Neural-network predictions for materials that may not exist (not calculations):

crystal & space group & case & method & remark & result \\
\hline
orthorhombic BeFe$_2$ & Cmcm & (011) slab & ML-r2SCAN meta-GGA & - & E$_{surf}$ 2.6 J m⁻² \\
orthorhombic Cl$_3$MgRb & Pnma & Al$_{Mg}$ defect, in the growth environment that most promotes this defect & ML-r2SCAN+rVV10 with HSE06 band edges & further charges may be stable & E$_{form}$ (E$_F$ at midgap) 0.0 eV \\
monoclinic IrRu$_3$V & P2$_1$/m & (001) slab & ML-r2SCAN meta-GGA & - & vacuum work function 4.8 eV \\
monoclinic O$_6$SnTa$_2$ & P2/c & (100) slab, from the bulk band edges & ML-r2SCAN meta-GGA & - & ionization energy 5.4 eV \\